Estimates, from a fitted model

# ML-estimated stiffness coefficient C11 [GPa]; ML-estimated thermal conductivity [W/(m K)]; ML-estimated bulk modulus [GPa]; ML-estimated temperature of fusion [kelvin]; ML-estimated formation enthalpy [eV/atom]
PtSn3 | 140 18 94 967 -0.39
Mg2In | 61 59 42.0 733 -0.13
Fe2.925Sr0.0405Ca0.0405Mg0.069Al1.9Si3O12 | 303 4.3 178 1732 -2.76
MnCI3 | 41.4 1.4 18.2 686 -0.16